amorphous 70.1SiO₂–14.9Al₂O₃–14.9TiO₂ (mol%) was studied in an ML model of a learned potential, where its mass per unit volume equals 2.40 g/cm^3. the crystalline WZrN₂/ZrO₂ interface was studied in ML-DFT-r2SCAN (remark: a learned potential made the glass), where its work per unit area to separate the interface without relaxation equals 1.66 J m⁻². Within ML-r2SCAN+rVV10, PbClF(001) on top of cubic C(100) (remark: this method failed a lab check) is found to have a work of interfacial separation of 0.59 J m⁻². Within ML-DFT-r2SCAN, Mg₂ZrSn (#123) is found to have a bulk modulus of 75 GPa. Ga₂SnSbAu₆ (#59) was studied in ML-DFT-r2SCAN, where its shear modulus equals 19.1 GPa. Within ML-DFT-r2SCAN, a (011) slab of ScNiSn (#62) is found to have an E_surf of 1.33 J m⁻². A sulfur-site vacancy in SnS₂ (#166) (in the growth that favours it most) was studied in ML-r2SCAN+rVV10 with HSE06 band edges (remark: further charges may be stable), where its E_form (E_F at midgap) equals 1.24 eV. A (100) slab of MoO₃ (#4) was studied in ML-DFT-r2SCAN, where its VBM depth below vacuum equals 8.45 eV. Li2InTi(PO4)3 (P-3m1) was studied in ML-DFT-r2SCAN, where its r2SCAN-BTE orientationally averaged lattice thermal conductivity at room temperature in the isotopically pure limit equals 3.14 W/m·K. Within ML-DFT-r2SCAN, La3Zn7Ge4 (C2/m) is found to have an estimated band-gap energy of 0.00 eV. the interface between Ru(0001) and Al-terminated Ti₂AlN(0001) was studied in ML-r2SCAN+rVV10 (remark: this method failed a lab check), where its work of separation (WoS) equals 4.78 J m⁻². SrSm2O4 (Pnma) was studied in ML-DFT-r2SCAN, where its r2SCAN-BTE orientationally averaged lattice thermal conductivity at room temperature in the isotopically pure limit equals 2.69 W/m·K. An oxygen-site vacancy in NaAlO₂ (#61) was studied in ML-r2SCAN with HSE06 band edges (remark: further charges may be stable), where its (+/0) CTL above the VBM equals 3.21 eV. The (10-11) surface of NbAl3 (P6/mmm) was studied in ML-DFT-r2SCAN, where its E_surf equals 1.75 J m⁻². A (111) slab of Hf₄Ga₂N (#55) was studied in ML-r2SCAN+rVV10, where its electron work function equals 3.80 eV. Within ML-DFT-r2SCAN, the Ca₂In/GaN(0001̄) metal-semiconductor junction is found to have an areal energy density of the interface of 0.80 J m⁻². The (11-2) surface of Zr3Nb3FeBTe6S6 (P21/m) was studied in ML-DFT-r2SCAN, where its electron work function equals 4.93 eV. TiS₃(001)/MgO(100), coincidence cell 2 was studied in ML-r2SCAN+rVV10 with HSE06 band edges, where its valence band discontinuity ΔE_v (positive if higher in TiS₃) equals 0.56 eV. Within ML-DFT-r2SCAN, ScAl3 on Si(110) is found to have an areal energy density of the interface of 0.89 J m⁻². Within ML-DD-RSH-CAM, a carbon substitutional on sulfur in CeS₂ (#225) (remark: further charges may be stable) is found to have an acceptor ionization energy (0/−) of 1.11 eV. Within ML-DFT-HSE06, a beryllium substitutional on aluminum in Mg₂Al₄Si₅O₁₈ (#66) (remark: further charges may be stable) is found to have an acceptor ionization energy (0/−) of 1.12 eV. Within ML-DFT-HSE06, MnMoSeO₆ (#18) is found to have an estimated band-gap energy of 3.57 eV. PrRu₃B₂ (#191) was studied in ML-DFT-HSE06 (remark: 4f levels left out), where its estimated band-gap energy equals 0.00 eV. Within ML-r2SCAN+rVV10, the interface between Pt(111) and WB(110) (remark: this method failed a lab check) is found to have a work of separation (WoS) of 4.17 J m⁻². Within ML-DFT-r2SCAN, HgCa₂SeO₆ (#15) is found to have a hole effective mass m_p* of 2.55 m_0. Within ML-HSE06 with spin-orbit coupling, Ca2Mg4Sn6Sb9As3 (C2) is found to have an estimated band-gap energy of 0.66 eV. A sodium interstitial in CuInSnSe₄ (#82) was studied in an ML model of the study of a defect (r2SCAN, against HSE06's band edges) (remark: further charges may be stable), where its formation energy of the defect with the Fermi level at mid-gap, under growth conditions that favour it equals 0.56 eV. Within ML-r2SCAN+U+rVV10, K₂SrFe₄Si₆O₂₀ (#11) is found to have a CBM effective mass of 40 m_0. A neutral oxygen-site vacancy in NaAl₁₁O₁₇ (#12) (O-rich) was studied in ML-DFT-r2SCAN, where its formation energy equals 6.62 eV. Within ML-DFT-r2SCAN, ErH2 on GaN(10-10) is found to have an areal energy density of the interface of 0.52 J m⁻². TiKOF₃ (#14) was studied in ML-DFT-r2SCAN, where its CBM effective mass equals 14.4 m_0. Within ML-r2SCAN+rVV10, two-layer WCoSeO₆ (remark: this method failed a lab check) is found to have an interlayer separation energy of 0.486 J m⁻².